These calculated values have been blurred a little, so none is exact

polar orthorhombic HfO2, La(Hf) diffusing via V(Hf) in the -5 charge state by approximate HSE06 (remark: The r2SCAN search in 96 sites also met a path whose top is at only about 2.7 eV) -> hopping barrier for long-range diffusion (within the (0 1 0) plane) 2.92 eV